Values estimated by a neural network.

## DyCsSb2TeSe4 (#36)
ML-HSE results
remark: 4f levels left out
estimated band gap: 1.1 eV

## NiZnF6 (#38)
ML-r²SCAN+U and HSE06 results
static dielectric constant: 6.2

## YPd3/4H-SiC(0001)
ML-r²SCAN results
interface energy: 1.3 J/m²

## C6H3OP (Pnma)
ML-r²SCAN+rVV10 results
mean electron effective mass: 3 m_e

## AlInTe3 (#9), In-site Mg (Mg_In)
ML-HSE results
remark: further charges may be stable
transition level above valence band (0/-1): 0.1 eV

## ZrRh3/H-terminated diamond(111)
ML-r²SCAN with HSE06 band edges results
remark: this method failed a lab check
electron barrier: 4.2 eV

## non-crystalline Zn0.9In0.1O1.05
ML-r²SCAN+rVV10 results
remark: a learned potential made the glass
Young's modulus: 91 GPa

## Ba0.5Sr0.5TiO3/Ca0.5Pb0.5SnO3 on SrTiO3(001)
an ML model of a dielectric-dependent hybrid + spin-orbit coupling results
remark: this method failed a lab check
electron barrier from the first layer into the second: 0.8 eV